1. Au₆Mg₅Y (P2/m): ML-r2SCAN root-mean-square Fermi velocity 8.9 ×10⁵ m/s